Surrogate-model predictions

Ti₅Al₂C₃(0001) with a ScSi(111) overlayer; ML-r²SCAN+rVV10; work of separation: 3.4 J/m²
P-6m2 WC(10-11) on R-3m SmSI(0001); ML-r²SCAN+rVV10 (remark: this method failed a lab check: work of separation); work of separation: 0.7 J/m²
LaSn₃(100) with a HfN(100) overlayer; ML-r²SCAN+rVV10; work of separation: 1.7 J/m²
Ta₃B₂(100) with a NiS(112̄0) overlayer; ML-r²SCAN+rVV10; work of separation: 3.3 J/m²
Pm-3m ZrRh3(110) on Pnnm CrB4(100); ML-r²SCAN+rVV10; work of separation: 5.3 J/m²
HgIn(011̄2) with a Mo₃Te₄(101̄1) overlayer; ML-r²SCAN+rVV10; work of separation: 0.9 J/m²
Ru(0001) deposited on MoSi₂(101) (molybdenum disilicide type); ML-r²SCAN+rVV10 (remark: this method has passed no lab check, and failed one on pairs that react); work of separation: 4.6 J/m²
Pm-3m BaMoO3(100) on I4/mmm Bi2O2Se(103); ML-r²SCAN+rVV10 (remark: this method failed a lab check: work of separation); work of separation: 1.6 J/m²